Predictions of a model fitted to DFT:

formula & theory & interface energy [J/m²] \\
\hline
LaCu$_2$ in contact with Ge(001) & ML-DFT (r2SCAN) & -1.1 \\